Estimates for ideal, clean interfaces

Within ML-r²SCAN+rVV10, Ca2SnO4 (101) (Pbam)/SrZn2P2 (10-11) (P-3m1) is found to have a work of interfacial separation of 1.03 J/m^2.
Ir (110) (Fm-3m)/Rb2PtC2 (10-10) (P-3m1) was studied in ML-r²SCAN+rVV10 (remark: this method failed a lab check: work of separation), where its work of interfacial separation equals 0.85 J/m^2.